Rough figures, taken from calculations and perturbed at random.

For In0.5Al0.5P on (001) In0.5Ga0.5P with O substitution for P at the interface (1.55·10¹⁴ at./cm²), the energy relative to the main interface site (in place of P, in the interior of In0.5Ga0.5P) expected from approximate HSE06 is 0.91 eV.
For C in place of As at the interface of Al0.25Ga0.75As on GaAs(001) (1.56×10¹⁴ per cm²), we find the approximate HSE06 energy relative to the main interface site (in place of As, in the fourth atomic layer of GaAs) to be about 0.01 eV.
The approximate r2SCAN prediction for the energy relative to the main interface site (in place of Ga, in the interior of GaN) of Cd in place of Al or Ga at the interface of AlN on GaN(0001) (2.85×10¹⁴ per cm²) is about 0.1 eV.
For the energy relative to the main interface site (in place of As, in the interior of GaAs) of O in place of As at the interface of In0.25Ga0.75As on GaAs(001) (1.56×10¹⁴ per cm²), approximate HSE06 yields about 0.3 eV.
System: Te in place of As or P at the interface of In0.5Ga0.5As on InP(001) (1.43×10¹⁴ per cm²); functional: approximate r2SCAN; energy relative to the main interface site (in place of As, in the first atomic layer of In0.5Ga0.5As): 0.03 eV.
[approximate HSE06] The energy relative to the main interface site (as an interstitial, in the interior of GaAs) for the AlAs/GaAs(001) heterojunction with an interfacial F interstitial (1.56·10¹⁴ at./cm²) is 0.84 eV.
